orthorhombic LiClO3 (Pca21) | ML-estimated shear modulus | 16 GPa